crystal; space group; system; functional; result
Rb3S12Sc8; P-3m1; (0001)-oriented surface; ML-RPBE; DFT-RPBE adsorption energy E_ads of H 0.2 eV
Mn2Ru; Cmcm; (131)-oriented surface; an ML model of the study of adsorption in HSE06+D4 (starting from r²SCAN's structures); HSE06-D4 Ead of O -1.3 eV